Machine-learning estimates, not calculations

{"compound": "3C-SiC", "system": "interstitial vanadium diffusion, charge state +4", "method": "surrogate r2SCAN", "migration barrier [eV]": 2.85}
{"compound": "Ga2O3", "system": "Pt in interstitial configuration, q = +4, β-phase", "method": "ML-HSE06", "migration barrier [eV]": 1.77}
{"compound": "HfSiO4", "system": "Ga(O) diffusing via V(O) in charge state +1, zircon-type", "method": "ML-predicted r2SCAN", "migration barrier [eV]": 3.34}
{"compound": "GaSb", "space_group": "F-43m", "system": "interstitial zirconium diffusion, zinc-blende, charge 0", "method": "estimated r2SCAN", "rate-limiting migration barrier [eV]": 1.47}
{"compound": "C", "system": "0 state of Cl on interstitial sites, diamond-cubic", "method": "ML-r2SCAN", "kinetic barrier to long-range diffusion [eV]": 1.84}
{"compound": "La2O3", "space_group": "P-3m1", "system": "vacancy-mediated Se diffusion, hexagonal, on O's site, paired with a vacancy of O, charge 0", "method": "surrogate r2SCAN", "activation energy for migration [eV]": 1.9}
{"compound": "TiSi2", "system": "Sn_Si–V_Si pair, C54", "method": "ML-r2SCAN", "rate-limiting migration barrier [eV]": 1.14}
{"compound": "Al2O3", "space_group": "C2/m", "system": "diffusing Fe interstitials carrying total charge +2, θ-phase", "method": "ML-r2SCAN", "activation energy for migration [eV]": 0.53}
{"compound": "AlAs", "system": "+2 state of interstitial Ta, zinc-blende", "method": "ML-r2SCAN", "migration barrier [eV]": 2.02}
{"compound": "TiC", "space_group": "Fm-3m", "system": "Te_C + V_C complex, rock-salt", "method": "surrogate r2SCAN", "migration barrier [eV]": 5.07}
{"compound": "ZnTe", "system": "+3 state of Ru(i), zinc-blende", "method": "ML-r2SCAN", "migration energy [eV]": 1.07}
{"compound": "bulk hexagonal BN", "system": "diffusing K interstitials [+1]", "method": "ML-predicted r2SCAN", "migration enthalpy [eV]": 0.29}
{"compound": "CdTe", "system": "interstitial I atom carrying total charge +1, zinc-blende", "method": "ML-estimated HSE06", "migration barrier [eV]": 0.94}
{"compound": "Ti", "system": "Na_Ti bound to a nearest-neighbour Ti vacancy, hcp", "method": "ML-estimated r2SCAN", "activation energy for migration [eV]": 0.94}
{"compound": "rhombohedral YOF", "system": "vacancy-assisted Be on Y sites (with V_Y), q = -4", "method": "ML-predicted r2SCAN", "energy barrier for diffusion (excluding formation) [eV]": 2.32}
{"compound": "WS2", "space_group": "P63/mmc", "system": "Sn(i) in charge state +2, bulk 2H", "method": "surrogate r2SCAN", "migration barrier [eV]": 1.44}